Read every value below as a machine-learned estimate of what the stated method would give, not as a calculation or measurement. Some random noise has been added.

Within ML-HSE06, the binding energy for Ge with Pt on the Ge sublattice sitting right next to Sr on the Ge sublattice (remark: all defects neutral) comes to 1.2 eV.
ML-HSE06 neutral-pair binding energy for Cd substituting for Ce next to the Fe_i defect in fluorite CeO2: 3.9 eV.
This section concerns a vacancy decorated with one Ga on adjacent substitutional sites in Si after capturing Co at an interstitial site, whose attachment energy (one extra neutral interstitial joining a neutral cluster, positive if bound) in ML-HSE06 is 3.4 eV.
Modelling Ga occupying one Si site at the interface that SiGe(001) forms with RhSi (remark: an idealized interface) with ML-r2SCAN, one finds that the segregation energy per atom (most stable interface position minus a position inside the semiconductor) is -0.3 eV.
The ML-r2SCAN number for the relaxed separation work of an interface holding F at 3.4 atoms per nm² between W(110) and V2C(111) (ζ-Fe2N structure) (remark: not checked against measurements) is about 2.3 J/m2.
Turning to the Ge_Si substitutional defect at the junction of Cd (hcp) and Si(110) (remark: an idealized interface), the ML-r2SCAN interfacial segregation energy (energy at the preferred interface site, taking the semiconductor interior as zero) amounts to -0.30 eV.
In ML-r2SCAN, the work of separation (relaxed separated slabs minus the joined interface, per unit area, with the impurity on its preferred side) associated with a film of Tl(0001) on CoSi(001) (FeSi structure) with 7.3 Si atoms per square nanometre at the interface (remark: not checked against measurements) is 1.0 J/m².
For Sn(100) deposited over B at an areal density of 13.6 nm^-2 on matlockite-type LaOBr(001) (remark: this method failed a lab check: a work of adhesion's change between two substrates), ML-r2SCAN+rVV10 gives the relaxed work of separation (impurity left on the energetically preferred surface) as 0.2 J/m².
With the ML-r2SCAN+rVV10 functional, the relaxed film-substrate work of separation for TiAl(101) in contact with Hf-ended SrHfO3(010) (orthorhombic perovskite structure) across an interface containing 3/4 ML of Al (remark: this method failed a lab check: a work of adhesion's change between two substrates) works out to 1.13 J/m².
For the work of separation (relaxed separated slabs minus the joined interface, per unit area, with the impurity on its preferred side) of the Bi(0001)/fluorite-type NiSi2(110) interface with H at a dose of 1.2e15 cm^-2 (remark: this method has passed no lab check, and failed one on pairs that react), ML-r2SCAN+rVV10 yields 0.6 J/m².
When Ga(010) in contact with CaTiO3(001) (orthorhombic perovskite structure) across an interface containing 4.0 atoms/nm² of N (remark: this method failed a lab check: a work of adhesion's change between two substrates) is treated with ML-r2SCAN+rVV10, the relaxed separation energy per unit area is about 0.7 J/m².
As for the Sb(0001)/Si-ended W5Si3-type W5Si3(110) interface with 12.0 S atoms per square nanometre (remark: this method has passed no lab check, and failed one on pairs that react), the work of separation after relaxation with ML-r2SCAN+rVV10 comes out at about 0.71 J/m².
For the neutral-pair binding energy of substitutional Li on the Si site immediately neighbouring the Mg-on-Si substitution in SiGe (F-43m), ML-HSE06 yields about 1.5 eV.
The ML-HSE06 number for the interstitial binding energy (relative to the existing neutral cluster and a distant neutral interstitial, positive if bound) of the defect in Ge made by adding the Cr interstitial to a single Al4V defect is 2.4 eV.
